Ag2Ga3 (P-3m1), Ga_Ag + Ag_Ga antisite pair, charge: 0 by ML-r2SCAN => energy to exchange two nearby atoms 0.32 eV
Nb2PO10 (P21212), P_O + O_P antisite pair, charge: 0 by ML-r2SCAN+rVV10 => energy to exchange two nearby atoms 7.54 eV
ScInS2 (C2/c), S_In + In_S antisite pair, charge: 0 by ML-r2SCAN => energy to exchange two nearby atoms 2.53 eV
Ra4SiSnSe4S4 (R-3c), Ra_Sn + Sn_Ra antisite pair, charge: 0 by ML-r2SCAN+rVV10 => energy to exchange two nearby atoms 3.25 eV
Li4AgF5 (C2/m), F_Li + Li_F antisite pair, charge: 0 by ML-r2SCAN => energy to exchange two nearby atoms 2.53 eV
Ru3OsGeSi3 (P21), Ru and Os on each other's sites, charge: 0 by ML-r2SCAN => energy to exchange two nearby atoms -0.11 eV
Ba2BiVO6 (C2/m), Bi/V site exchange, charge: 0 by ML-r2SCAN => energy to exchange two nearby atoms 1.65 eV
LaPtGa3 (Cc), Pt_Ga + Ga_Pt antisite pair, charge: 0 by ML-r2SCAN => energy to exchange two nearby atoms 0.82 eV
NpHgGa (P63mc), Hg_Ga + Ga_Hg antisite pair, charge: 0 by ML-r2SCAN => energy to exchange two nearby atoms 0.36 eV
Sr2ZnTeSe2S3 (Fdd2), Sr and S on each other's sites, charge: 0 by ML-r2SCAN+rVV10 => energy to exchange two nearby atoms 3.97 eV
Ti4Pt2N (Fd-3m), Pt_Ti + Ti_Pt antisite pair, charge: 0 by ML-r2SCAN => energy to exchange two nearby atoms 1.99 eV
Co3Ga2 (Pnma), Co_Ga + Ga_Co antisite pair, charge: 0 by ML-r2SCAN => energy to exchange two nearby atoms 0.49 eV
LiMnTiO4 (Imma), Li_Mn + Mn_Li antisite pair, charge: 0 by ML-r2SCAN+rVV10 => energy to exchange two nearby atoms 0.81 eV
Rh2Si (Fm-3m), Si and Rh on each other's sites, charge: 0 by ML-r2SCAN => energy to exchange two nearby atoms 3.06 eV
Y5Ga2B8 (P4/mbm), Ga_Y + Y_Ga antisite pair, charge: 0 by ML-r2SCAN => energy to exchange two nearby atoms 4.06 eV
Ti2Ga9V (P4/mmm), Ga/V site exchange, charge: 0 by ML-r2SCAN => energy to exchange two nearby atoms 1.32 eV